# Surrogate-model predictions

ML-r2SCAN predicts that the (011) face of orthorhombic ZnInGaO4 (#63) has an ionization potential of 6.51 eV.